rhombohedral HfTiAl2 [R-3m], neutral V_Al by ML-r²SCAN => net magnetic moment of the vacancy supercell relative to the pristine supercell 0.01 Bohr magnetons
monoclinic HfTi4Te [C2/c], neutral V_Te by ML-r²SCAN => net magnetic moment of the vacancy supercell relative to the pristine supercell 0.01 Bohr magnetons